Estimated by a model fitted to DFT

{"compound": "bixbyite In2O3", "system": "Nb_In + V_In complex [-1]", "method": "ML-predicted r2SCAN", "kinetic barrier to long-range diffusion [eV]": 3.1}